Machine-learning estimates for possibly hypothetical materials.

Calculations on amorphous ZnO-In$_2$O$_3$-GeO$_2$-HfO$_2$ (26 mol% GeO$_2$, 16.9 mol% HfO$_2$ and 13 mol% In$_2$O$_3$, balance ZnO) with ML-r²SCAN+rVV10 (remark: a learned potential made the glass) yield a tensile modulus of 99 GPa.